# Learned estimates of DFT results for materials that may not exist

According to an ML model of a learned potential, amorphous Ge-Se-S-Ga (28 at.% Se, 25 at.% S and 8 at.% Ga, balance Ge) has a density of 4.17 g/cm³. At the ML model of a learned potential level, amorphous silicon strontium yttrium aluminum oxide (Sr/(Si+Sr+Y+Al) = 0.24, Y/(Si+Sr+Y+Al) = 0.09, Al/(Si+Sr+Y+Al) = 0.06) shows a density of 3.13 g/cm³. According to an ML model of a learned potential, amorphous silicon scandium oxide (Sc/(Si+Sc) = 0.36) has a density of 2.67 g/cm³. According to an ML model of a learned potential, amorphous S-Te-Si-Sb-Ge (27 at.% Te, 14 at.% Si, 8 at.% Sb and 7 at.% Ge, balance S) has a density of 3.45 g/cm³. According to an ML model of a learned potential, amorphous Te-Ge-Se (27 at.% Ge and 25 at.% Se, balance Te) has a density of 4.88 g/cm³. At the ML model of a learned potential level, amorphous aluminum silicon strontium yttrium oxide (Si/(Al+Si+Sr+Y) = 0.37, Sr/(Al+Si+Sr+Y) = 0.04, Y/(Al+Si+Sr+Y) = 0.03) shows a density of 2.75 g/cm³. According to an ML model of a learned potential, amorphous S-Sb-As-In (22 at.% Sb, 18 at.% As and 17 at.% In, balance S) has a density of 4.63 g/cm³. According to an ML model of a learned potential, amorphous Si47Mg26Ta21Ti6 oxide has a density of 3.75 g/cm³. According to an ML model of a learned potential, amorphous Se-As-Ge-Te (13 at.% As, 11 at.% Ge and 8 at.% Te, balance Se) has a density of 4.24 g/cm³. At the ML model of a learned potential level, amorphous Te-Ge-Ga (41 at.% Ge and 17 at.% Ga, balance Te) shows a density of 5.20 g/cm³. At the ML model of a learned potential level, amorphous Ti46Ca31Ta14Si9 oxide shows a density of 4.52 g/cm³. According to an ML model of a learned potential, amorphous Sb18Ge10Se23S49 has a density of 3.66 g/cm³. At the ML model of a learned potential level, amorphous Si28Ge11Se61 shows a density of 3.38 g/cm³. According to an ML model of a learned potential, amorphous Te-Si-Sb-Ge (18 at.% Si, 15 at.% Sb and 12 at.% Ge, balance Te) has a density of 4.97 g/cm³. At the ML model of a learned potential level, amorphous titanium strontium silicon oxide (Sr/(Ti+Sr+Si) = 0.15, Si/(Ti+Sr+Si) = 0.15) shows a density of 4.06 g/cm³. At the ML model of a learned potential level, amorphous Te-Ge-Ga (36 at.% Ge and 6 at.% Ga, balance Te) shows a density of 5.36 g/cm³.